Estimates for ideal, clean interfaces

According to ML-predicted r2SCAN+rVV10, Cu2SiSe3(010) [Cc] grown on InSb(110) [F-43m] has an interfacial work of separation of 0.57 J m⁻².
According to ML-predicted r2SCAN+rVV10, Pcca BiGaO3(001) on Fm-3m MnS(100) has an interfacial work of separation of 0.97 J m⁻².